Machine-learning estimates, not calculations

low quartz (SiO₂), (Oᵢ + F_O) complex by ML-hybrid DFT (HSE06) -> pair binding energy for (F_O-Oᵢ)¹⁻ from F_O¹⁺ + Oᵢ²⁻ (> 0 is attractive) 5.5 eV
cuprite (Cu₂O), (Ti_Cu + C_O) complex by surrogate hybrid DFT (HSE06) -> pair binding energy for Fermi level in the middle of the gap (> 0 is attractive) 1.16 eV
4H-SiC (P6₃mc, hexagonal), (Ni_C + Ga_Si) complex by ML-hybrid DFT (HSE06) -> pair binding energy for (Ga_Si-Ni_C)⁰ from Ga_Si¹⁻ + Ni_C¹⁺ (> 0 is attractive) 1.07 eV
α-Al2O3 (R-3c), Zr on Al's site next to interstitial Mn by ML-hybrid DFT (HSE06) -> pair binding energy for (Zr_Al-Mnᵢ)⁴⁺ from Zr_Al¹⁺ + Mnᵢ³⁺ (> 0 is attractive) -1.07 eV
β-Si₃N₄ (P6₃/m, hexagonal), (P_Si + P_N) complex by surrogate hybrid DFT (HSE06) -> pair binding energy for (P_N-P_Si)³⁻ from P_N⁰ + P_Si³⁻ (> 0 is attractive) 1.76 eV
cubic BN, (I_N + Be_B) complex by ML-hybrid DFT (HSE06) -> pair binding energy for neutral defects (> 0 is attractive) 6.4 eV
anatase TiO2 (I41/amd), vacancy of O next to interstitial K by surrogate hybrid DFT (HSE06) -> pair binding energy for (V_O-Kᵢ)³⁺ from V_O²⁺ + Kᵢ¹⁺ (> 0 is attractive) -0.1 eV
Si, (Mnᵢ + Cᵢ) complex by estimated hybrid DFT (HSE06) -> pair binding energy for neutral defects (> 0 is attractive) 2.25 eV
ZnO, (Hᵢ + Br_O) complex by ML-hybrid DFT (HSE06) -> pair binding energy for (Br_O-Hᵢ)²⁺ from Br_O¹⁺ + Hᵢ¹⁺ (> 0 is attractive) -0.5 eV
ZrSiO4 (I41/amd), Cd on Zr's site next to La on Zr's site by ML-predicted hybrid DFT (HSE06) -> pair binding energy for (Cd_Zr-La_Zr)⁰ from Cd_Zr⁰ + La_Zr⁰ (> 0 is attractive) 0.51 eV
GaN, (Gaᵢ + Ge_Ga) complex by ML-estimated hybrid DFT (HSE06) -> pair binding energy for (Ge_Ga-Gaᵢ)²⁺ from Ge_Ga¹⁺ + Gaᵢ¹⁺ (> 0 is attractive) -0.23 eV
α-quartz GeO₂ (P3₁21, trigonal), (Crᵢ + Mn_Ge) complex by ML-predicted hybrid DFT (HSE06) -> pair binding energy for (Mn_Ge-Crᵢ)⁰ from Mn_Ge¹⁻ + Crᵢ¹⁺ (> 0 is attractive) 1.82 eV
tetragonal SnO, (I_O + Al_Sn) complex by estimated hybrid DFT (HSE06) -> pair binding energy for (Al_Sn-I_O)¹⁺ from Al_Sn⁰ + I_O¹⁺ (> 0 is attractive) 0.51 eV
HfO2 (Pca21), Sn on Hf's site next to Zr on Hf's site by ML-hybrid DFT (HSE06) -> pair binding energy for (Sn_Hf-Zr_Hf)⁰ from Sn_Hf⁰ + Zr_Hf⁰ (> 0 is attractive) 0 eV
rhombohedral perovskite AlLaO₃, (Nb_La + As_O) complex by surrogate hybrid DFT (HSE06) -> pair binding energy for (As_O-Nb_La)¹⁻ from As_O¹⁻ + Nb_La⁰ (> 0 is attractive) 0.9 eV
AlN, (Li_Al + As_N) complex by surrogate hybrid DFT (HSE06) -> pair binding energy for Fermi level at the conduction band minimum (> 0 is attractive) 0.43 eV
HfSiO4 (I41/amd), Lu on Si's site next to interstitial K by ML-hybrid DFT (HSE06) -> pair binding energy for (Lu_Si-Kᵢ)⁰ from Lu_Si¹⁻ + Kᵢ¹⁺ (> 0 is attractive) 0.7 eV
bixbyite In₂O₃ (Ia3̄, cubic), (Niᵢ + Ga_In) complex by ML-estimated hybrid DFT (HSE06) -> pair binding energy for (Ga_In-Niᵢ)²⁺ from Ga_In⁰ + Niᵢ²⁺ (> 0 is attractive) 0.41 eV
beta-Ga₂O₃ (C2/m, monoclinic), (Nᵢ + N_O) complex by estimated hybrid DFT (HSE06) -> pair binding energy for Fermi level at the host's own trapped hole's level (> 0 is attractive) -1.24 eV
CdTe, (Li_Cd + I_Te) complex by ML-predicted hybrid DFT (HSE06) -> pair binding energy for Fermi level at the valence band maximum (> 0 is attractive) 0.56 eV
molybdenite (MoS₂) (P6₃/mmc, hexagonal), (Zn_Mo + Ta_Mo) complex by ML-predicted hybrid DFT (HSE06) -> pair binding energy for (Ta_Mo-Zn_Mo)²⁻ from Ta_Mo¹⁻ + Zn_Mo¹⁻ (> 0 is attractive) -0.28 eV
Si₂N₂O (Cmc2₁, orthorhombic), (P_O + Ga_O) complex by ML-estimated hybrid DFT (HSE06) -> pair binding energy for (Ga_O-P_O)²⁺ from Ga_O²⁺ + P_O⁰ (> 0 is attractive) 1.66 eV
GaAs, (Si_As + Na_Ga) complex by ML-hybrid DFT (HSE06) -> pair binding energy for Fermi level at the conduction band minimum (> 0 is attractive) -1.07 eV
C (Fd3̄m, cubic), (Liᵢ + V_C) complex by ML-estimated hybrid DFT (HSE06) -> pair binding energy for neutral defects (> 0 is attractive) 7.14 eV